ML estimates for possibly hypothetical materials

[ML-r2SCAN] Hf-Ga-Cu-Ir compound Hf8Ga2Cu2Ir (R3): reflectance (550 nm) = 52.0 %
[ML-r2SCAN+rVV10] hexagonal LaBr3(10-10)/cubic Si(111): interface dipole = -0.15 eV
[ML-DD-r2SCANH with spin-orbit coupling] silver beryllium gallium telluride (AgBeGaTe3) (I-42d): excess of the least direct gap over the band gap by DD-r2SCANH = 0.037 eV
[ML-r2SCAN + spin-orbit coupling] thallium strontium oxide (Tl2SrO2) (R-3m): valence spin splitting coefficient α = 0.0000 eV Å